Values estimated by a neural network for possibly hypothetical materials.

Within ML-r²SCAN+U, V2Cl3F (space group No. 12) is found to have a hole effective mass mp* of 17.5 m_e.

Within ML-r²SCAN+rVV10, Fr2Rb4Zr3I8F10 (space group No. 5) is found to have a hole effective mass mp* of 2.81 m_e.

Bi4SnS7 (space group No. 8) was studied in ML-r²SCAN+rVV10, where its hole effective mass mp* equals 0.68 m_e.

Sm7VO4Se8 (space group No. 39) was studied in ML-r2SCAN, where its hole effective mass mp* equals 10.1 m_e.

C12H36Cl2MoP4 (space group I-42m) was studied in ML-r²SCAN+rVV10, where its hole effective mass mp* equals 26.1 m_e.

Al7InO12 (space group No. 31) was studied in ML-r2SCAN, where its hole effective mass mp* equals 8.0 m_e.

trisodium vanadate (Na3VO4) (space group No. 65) was studied in ML-r2SCAN, where its hole effective mass mp* equals 4.7 m_e.

KLYF (KLiYF5) (space group No. 14) was studied in ML-r2SCAN, where its hole effective mass mp* equals 14.9 m_e.

AuSi7O16 (space group C2) was studied in ML-r2SCAN, where its hole effective mass mp* equals 12.6 m_e.

C3H5NO2SMg (space group P212121) was studied in ML-r²SCAN+rVV10, where its hole effective mass mp* equals 4.3 m_e.

Within ML-r²SCAN+rVV10, NaCdBr3 (space group No. 148) is found to have a hole effective mass mp* of 3.03 m_e.

Within ML-r²SCAN+rVV10, C6H11N2O4P (space group P-1) is found to have a hole effective mass mp* of 10.0 m_e.

Within ML-r²SCAN+U, PbSb2O6-type manganese antimonate is found to have a hole effective mass mp* of 8.2 m_e.

Within ML-r²SCAN+rVV10, without spin-orbit coupling, averaged at 300 K, over all directions, K2ZnGeSe4 (space group I-42m) is found to have an average hole effective mass of 1.09 m_e.

Within ML-r²SCAN+rVV10, Ra2PrInSe5 (space group No. 36) is found to have a hole effective mass mp* of 1.12 m_e.

Within ML-r²SCAN+rVV10, Ra3SrS4 (space group Cmmm) is found to have a hole effective mass mp* of 0.97 m_e.

Within ML-r2SCAN, PbHfGe2O7 (space group No. 146) is found to have a hole effective mass mp* of 2.42 m_e.

Within ML-r2SCAN, MnCo3Sn4F24 (space group No. 93) is found to have a hole effective mass mp* of 20.7 m_e.

RbS (space group No. 12) was studied in ML-r²SCAN+rVV10, where its hole effective mass mp* equals 2.91 m_e.

Within ML-r²SCAN+rVV10, Be4FCl3 (space group No. 35) is found to have a hole effective mass mp* of 1.03 m_e.

Within ML-r2SCAN, Li12Po2Bi2RuO18 (space group No. 12) is found to have a hole effective mass mp* of 11.1 m_e.

Within ML-r2SCAN, RbLiPbO3 (space group No. 11) is found to have a hole effective mass mp* of 4.8 m_e.

cubic perovskite RbPaO3 was studied in ML-r2SCAN, where its hole effective mass mp* equals 1.04 m_e.

CsNiCuF6 (space group No. 5) was studied in ML-r²SCAN+U, where its hole effective mass mp* equals 28.1 m_e.